Estimates, from a fitted model

# ML-estimated volume modulus [gigapascals]; ML-estimated Debye temperature [kelvin]; ML-estimated Young's modulus [GPa]
Ti0.86Al0.1V0.032W0.008 | 107, 410, 131
Si2Pt | 171, 360, 188
LuTl2 | 60, 150, 58
Nb3B5 | 283, 830, 535
Mg2V2H4O9 | 54, 510, 93
SmSn3Au | 72, 190, 66
Zn6Si3As6P2 | 74, 350, 114
Sm2W2O7 | 169, 420, 200
Ca3BeNb2O9 | 143, 560, 196
Na2ReO3 | 98, 440, 144
BaNiAsCl | 49.7, 240, 60
Cs4Na3Ni3H13 | 13.9, 200, 20.3
Sr3AsCl3 | 34.3, 260, 56
Ag2OsO4 | 75, 180, 42.2
Cs3(Ag4Se3)2 | 31.2, 140, 31.0
Ba4Fe2O7 | 80, 320, 92
Ti3Ni4Sn4 | 125, 380, 159
Cs2TeO3F2 | 23.3, 170, 28.1
Ta0.7W0.3 | 227, 290, 225
CdInSi2HgP5 | 80, 320, 99
CrO12 | 10.1, 240, 18.2
Hf2Sc5 | 65, 280, 86
Bi0.11Sb1.89Te3 | 36.7, 160, 47.7
EuYS3 | 76, 280, 82